ML estimates for known or invented materials:

Sc8N7 (Fm-3m, #225) | ML-PBEsol | room-temperature resistivity 17.8 uOhm cm
P42/mnm ZnF2(100) on I-42m Cu2HgSiTe4(110) | ML-r2SCAN+rVV10 (remark: this method failed a lab check) | separation work 0.49 J/m2
BaCuNiF7 (C2) | ML-r2SCAN+U | effective mass of electrons 12.7 m0
I-42d CdSnP2(110) on I-42d CuGaS2(103), fit 2 | ML-r2SCAN+rVV10 with HSE06 band edges | valence band lineup (film measured from the substrate) 0.09 eV
amorphous Nb58Mn42 oxide | ML-r2SCAN with HSE06's shift (remark: a learned potential made the glass; this method failed a lab check) | predicted Tauc gap 3.85 eV
amorphous Ti43Nb30Te27 oxide | ML-r2SCAN+rVV10 (remark: a learned potential made the glass) | mass density ρ_m 4.57 g cm⁻³
BeZn2Si3As6 (C2, #5) | ML-B3LYP | high-frequency dielectric constant ε_∞ 10.0
Al2In2SeO (P-3) | ML-r2SCAN | ΔH_f -1.08 eV per atom
amorphous Sc60Si40 oxide | ML-r2SCAN+rVV10 (remark: a learned potential made the glass) | mass density ρ_m 3.20 g cm⁻³
Re(0001) on Sn-ended CaSnO3(010) (orthorhombic perovskite structure) | ML-r2SCAN+rVV10 (remark: this method failed a lab check) | ideal work of separation (W_sep) 2.51 J/m2
Pd (111)/ZrO2-terminated cubic perovskite-type BaZrO3 (001) interface | ML-r2SCAN+rVV10 with HSE06 band edges | n-type Schottky barrier 2.37 eV
La39AlIn6Ge3 (P4/nmm, #129) | ML-r2SCAN | shear modulus μ 19.6 GPa
Sr2Lu2(B2O5)(BO3)2 (R3m, #160), Sr_Lu | ML-r2SCAN with HSE06 band edges (remark: further charges may be stable) | charge-state transition level (0/−) referenced to the VBM 1.37 eV
Ca2NiWS6 (Fm-3m) | ML-PBEsol+U | static ε_r 47.2
SrCa3Pd4O12 (Pm), at 300 K | ML-r2SCAN | lattice thermal conductivity without isotope scattering 7.9 W m-1 K-1
Ta (110)/lithiophosphate-type Li3PO4 (110) interface | ML-r2SCAN+rVV10 with HSE06 band edges | n-type Schottky barrier 3.61 eV
GaN–amorphous Sc0.6La0.4O1.5 interface | ML-r2SCAN with hybrid band edges (remark: a learned potential made the glass; this method failed a lab check) | conduction band discontinuity (insulator relative to the semiconductor) 1.74 eV
Li2Mg29 (Imm2, #44) | ML-r2SCAN | bulk modulus K 37.7 GPa
Sc3Ge2Te (C2/m, #12) | ML-r2SCAN | ΔH_f -1.03 eV per atom
CaTi2Cr4P5O22(001) surface (P-1, #2) | ML-r2SCAN | surface energy per unit area 0.84 J/m2
SrRh6GeAs3 (P-6m2, #187) | ML-r2SCAN | shear modulus μ 73 GPa
NiCu3Au4 (Pmmm), Cu and Ni on each other's sites, charge: 0 | ML-r2SCAN | swap energy ΔE_swap for two nearby atoms -0.06 eV
Sr3As (P63/mcm) | ML-r2SCAN+rVV10 | ΔH_f -0.75 eV per atom
Ru5Te6 (R-3m) | ML-r2SCAN+D4 | bulk modulus K 105 GPa
In0.8125Al0.125Ga0.0625As/CdSe on InP(001) | ML-HSE06 + SOC (remark: this method failed a lab check) | conduction band lineup (second layer measured from the first layer) -0.06 eV
CuAlS2 (101) (I-42d) on As2Te3 (001) (C2/m) | ML-r2SCAN+rVV10 (remark: this method failed a lab check) | separation work 0.38 J/m2
amorphous P0.41Si0.35B0.24Ox | ML-r2SCAN with HSE06's shift (remark: a learned potential made the glass; this method failed a lab check) | predicted Tauc gap 7.68 eV
GaCu4SnPd9Pt3 (I4mm) | ML-r2SCAN | shear modulus μ 55 GPa
CsRbSiTe3 (P2/m, #10), Ba_Cs | ML-HSE06 (remark: further charges may be stable) | charge-state transition level (+/0) referenced to the VBM 1.61 eV
Er2Ir2Zn (P4/mbm) | ML-r2SCAN (remark: 4f levels left out) | predicted bandgap 0.00 eV
BaBNO5 (P3221), O vacancy, in the growth that favours it most | ML-r2SCAN with HSE06 band edges (remark: further charges may be stable) | formation energy for E_F in the middle of the band gap 1.29 eV
La4Mn3N7 (R-3, #148) | ML-r2SCAN (remark: without LO-TO splitting) | ω_max(Γ) 614 1/cm